# A fitted model's guesses for materials that may not exist

crystal, space group, system, functional, remark, result
interface between Pd (001) and LaInO₃ (100) (orthorhombic perovskite structure), -, -, ML-r²SCAN+rVV10 with HSE06 band edges, -, barrier height Φ_Bn 2.00 eV
junction between InGaAs (81.25% In) and GaPSb (50% Sb) grown on GaAs(001), -, -, ML-HSE06 + SOC, this method failed a lab check, ΔE_v (In₀.₈₁₂₅Ga₀.₁₈₇₅As relative to GaP₀.₅Sb₀.₅) -0.10 eV
TlPt(SO4)2, C2/m, (100) surface, ML-r2SCAN, -, E_surf 0.26 J m⁻²
Cd₄SnHgS₇, "P2/m, monoclinic", Dy-for-Cd substitution, ML-HSE06, further charges may be stable; 4f levels left out, transition level ε(+/0) measured from the VBM 1.25 eV
TlAgSO₄, "P6₃, hexagonal", -, ML-r2SCAN, -, predicted energy gap 3.58 eV
crystalline Zr3Nb on amorphous Al2O3 with 7 O/nm² between them, -, -, ML-r2SCAN, a learned potential made the glass; this method failed a lab check, "Φ_m,eff 3.48 eV"
ThSiO4, I41/amd, -, ML-r²SCANh, without LO-TO splitting, ω_max(Γ) 964 1/cm
(112̄0) SrAl₃ surface, "R3̄m, rhombohedral", -, ML-r2SCAN, -, work function φ 3.58 eV
(311) Sc₂CuO₄ surface, "Cmce, orthorhombic", from the bulk band edges, ML-r²SCAN+U, -, E_vac − E_VBM 5.96 eV
"P4/mmm Ba2Nb5O9(001) on F-43m GaAs(100), fit 2", -, -, ML-r²SCAN+rVV10, this method failed a lab check, W_sep 1.13 J m⁻²
InAl₂P₃, "Cc, monoclinic", -, ML-TASK, -, predicted energy gap 2.55 eV
LaCu₄Ag₂Ge₄Pd₁₁, "Pbam, orthorhombic", -, ML-r2SCAN, -, plasma frequency 3.48 eV
amorphous Ge20Y28S52, -, -, ML-r²SCAN with HSE06's shift, a learned potential made the glass; this method failed a lab check, predicted optical band gap (Tauc) 2.22 eV
CdZn4O5, Pmn21, -, ML-HSE06, -, predicted energy gap 1.86 eV
Y₆WO₁₂, "R3̄, rhombohedral", "Ag-for-Y substitution, in the growth that favours it most", ML-r²SCAN with HSE06 band edges, further charges may be stable, formation energy (E_F = E_g/2) 1.58 eV
(001) La₆Bi₂As₂P₅H₇ surface, "P2₁, monoclinic", -, ML-r2SCAN, -, E_surf 0.49 J m⁻²
dirubidium molybdate, "Fd3̄m, cubic", -, ML-r²SCAN+rVV10, -, formation energy from the elements -2.26 eV per atom
KYb(SiO3)2, Pnma, -, ML-r2SCAN, -, m_e* 42 m_0
amorphous CuTiNbB (atomic ratio Cu:Ti:Nb:B = 49:18:16:17), -, -, ML-r2SCAN, a learned potential made the glass, energy of formation -0.06 eV per atom
dipotassium trimolybdate, "C2/c, monoclinic", -, ML-r2SCAN, without LO-TO splitting, ω_max(Γ) 979 1/cm
"amorphous Hf–Lu–O–N (32.3 at.% Hf, 11.3 at.% Lu, 6.2 at.% O and 50.2 at.% N)", -, -, ML-r²SCAN+rVV10, a learned potential made the glass, energy of formation -2.02 eV per atom
rhombohedral Sb (0001)/orthorhombic Sr₃GeO (010) stack, -, -, ML-r²SCAN+rVV10 with HSE06 band edges, this method failed a lab check, barrier height Φ_Bn 0.74 eV
monoclinic BiO₂ (111)/GaSe (0001) [P6̄m2] interface, -, -, ML-r²SCAN+rVV10, this method failed a lab check, W_sep 0.36 J m⁻²
Zn₄S₂Pd₃, "C2/c, monoclinic", -, ML-r2SCAN, -, predicted energy gap 0.00 eV